# A fitted model's guesses for possibly hypothetical materials (not calculations)

a-Nb21.8Bi15.2O34.7N28.4 by ML-r2SCAN meta-GGA (remark: a learned potential made the glass) → ε_s 32.5
a-Mg-Ge-Ga-O (cation ratio Mg:Ge:Ga = 68:18:14) by ML-r2SCAN meta-GGA (remark: a learned potential made the glass) → ε_s 10.2
a-Te-In-Ge-S (24 at.% In, 18 at.% Ge and 10 at.% S, balance Te) by ML-r2SCAN meta-GGA (remark: a learned potential made the glass) → ε_s 23.2
a-Lu-Zr-O (cation ratio Lu:Zr = 65:35) by ML-r2SCAN meta-GGA (remark: a learned potential made the glass) → ε_s 18.1
a-Al-Ca-O (cation ratio Al:Ca = 95:5) by ML-r2SCAN meta-GGA (remark: a learned potential made the glass) → ε_s 8.7
amorphous Hf77W23 oxide by ML-r2SCAN meta-GGA (remark: a learned potential made the glass) → ε_s 16.3
a-Si29.1La7.3O52.8N10.8 by ML-r2SCAN meta-GGA (remark: a learned potential made the glass) → ε_s 8.5
a-P-Sn-Al-O (cation ratio P:Sn:Al = 85:7:8) by ML-r2SCAN meta-GGA (remark: a learned potential made the glass) → ε_s 5.35
a-Sb-In-Se-Ge (23 at.% In, 18 at.% Se and 17 at.% Ge, balance Sb) by ML-r2SCAN meta-GGA (remark: a learned potential made the glass) → ε_s 34.1
a-Ti-Bi-Nb-O (cation ratio Ti:Bi:Nb = 45:37:18) by ML-r2SCAN meta-GGA (remark: a learned potential made the glass) → ε_s 30.6
a-Se-Y-Si-Bi (33 at.% Y, 14 at.% Si and 7 at.% Bi, balance Se) by ML-r2SCAN meta-GGA (remark: a learned potential made the glass) → ε_s 18.3
amorphous Si79H13N5C3 at 2.010 g/cm³ by ML-r2SCAN meta-GGA (remark: a learned potential made the glass) → ε_s 13.7
a-Na-Al-Si-K-O (cation ratio Na:Al:Si:K = 34:26:21:19) by ML-r2SCAN meta-GGA (remark: a learned potential made the glass) → ε_s 6.85
a-P19.8Si11.3Zr4.2O32.3N32.3 by ML-r2SCAN meta-GGA (remark: a learned potential made the glass) → ε_s 8.1
a-Bi-Ta-O (cation ratio Bi:Ta = 82:18) by ML-r2SCAN meta-GGA (remark: a learned potential made the glass) → ε_s 27.8
Sn-Y amorphous alloy (32 at.% Y, balance Sn, mass density 2.301 g cm⁻³) by ML-r2SCAN meta-GGA (remark: a learned potential made the glass) → ε_s 19.9
a-B-Si-Bi-O (cation ratio B:Si:Bi = 64:25:11) by ML-r2SCAN meta-GGA (remark: a learned potential made the glass) → ε_s 5.02
a-Si33Ba3.1La2.3O40.1N21.6 by ML-r2SCAN meta-GGA (remark: a learned potential made the glass) → ε_s 7.7
a-Te-Ge-Se-In (27 at.% Ge, 23 at.% Se and 14 at.% In, balance Te) by ML-r2SCAN meta-GGA (remark: a learned potential made the glass) → ε_s 22.5
a-P16.2La10.2Hf8.8O47.3N17.5 by ML-r2SCAN meta-GGA (remark: a learned potential made the glass) → ε_s 14.4
a-La-Te-Al-Hf-O (cation ratio La:Te:Al:Hf = 77:11:8:4) by ML-r2SCAN meta-GGA (remark: a learned potential made the glass) → ε_s 23.4
amorphous Si82Ge13Mg5 oxide by ML-r2SCAN meta-GGA (remark: a learned potential made the glass) → ε_s 4.28
a-Se-As-Si-Te (26 at.% As, 16 at.% Si and 14 at.% Te, balance Se) by ML-r2SCAN meta-GGA (remark: a learned potential made the glass) → ε_s 9.6
amorphous Al65Ca19B16 oxide by ML-r2SCAN meta-GGA (remark: a learned potential made the glass) → ε_s 8.3
amorphous In50Zn36Ta14 oxide by ML-r2SCAN meta-GGA (remark: a learned potential made the glass) → ε_s 16.9
a-Pb-Bi-O (cation ratio Pb:Bi = 63:37) by ML-r2SCAN meta-GGA (remark: a learned potential made the glass) → ε_s 20.4
a-Hf-Ti-Y-O (cation ratio Hf:Ti:Y = 55:25:20) by ML-r2SCAN meta-GGA (remark: a learned potential made the glass) → ε_s 21.2
a-(Si0.56Ti0.44)O2 by ML-r2SCAN meta-GGA (remark: a learned potential made the glass) → ε_s 8.2
a-Hf-Nb-Ta-O (cation ratio Hf:Nb:Ta = 46:42:12) by ML-r2SCAN meta-GGA (remark: a learned potential made the glass) → ε_s 19.7
a-In-Si-Ga-O (cation ratio In:Si:Ga = 81:15:4) by ML-r2SCAN meta-GGA (remark: a learned potential made the glass) → ε_s 14.2
a-SiC0.754 (mass density 2.481 g cm⁻³) by ML-r2SCAN meta-GGA (remark: a learned potential made the glass) → ε_s 14.4
a-Si23Al10Ba4.1O58.5N4.4 by ML-r2SCAN meta-GGA (remark: a learned potential made the glass) → ε_s 6.37